1. a-(Bi2O3)0.77(Lu2O3)0.23: ML-r2SCAN with HSE06's shift (remark: a learned potential made the glass; this method failed a lab check) predicted Eg (Tauc) 3.08 eV